Estimates, from a fitted model

ML-estimated linear expansion coefficient [ppm/K]
S0.19In0.81: 18.8
CrIn3Au10: 18.7
Fe4Ge2O7S3: 7.8
Na0.94Ti0.6Ni0.4O2: 13.2
V0.02Ti0.98Br: 22.6
Y4Pd3O12: 8.6
Ir0.48Rh0.52: 7.3
BiP (bismuth phosphide): 12.0
Ni0.1Zn0.9O: 5.6
LiZrPO5: 7.2
SnNaAlHg6: 29.1
Mg0.22Zn0.78O: 4.6
Pbcn Gd0.3Ho0.7KMo2O8: 15.0
NaNd2HO3: 15.0
IrO: 5.4
Dy2C3N6: 8.3
CsP3O8: 22.3
Rb4RuBr2O3: 28.6
ScPS3: 11.8
F (fluorine): 44.1
P-31m Pt2Ti0.6251Ge0.0329O0.262: 10.1
La1.98Ce0.02C2.931: 10.1
PbAl2Ge2S8: 9.0
Al4GeC4: 7.4
NaB(TiO3)2: 8.0
P2_1/c MnV2CoO7: 8.4
Co2O: 12.2
Ca5As3Cl: 17.1
NbSb: 8.6
CsSr2S15: 24.2
SrZrO4: 11.2
C2/c V2O4.8Se0.2: 12.6